an AlxGa1−xN (x = 0.1875)/InxAl1−xN (x = 0.375) heterostructure, strained to AlN (0001) was studied in ML-HSE06 + SOC (remark: this method failed a lab check), where its hole barrier from the first layer into the second equals -0.28 eV.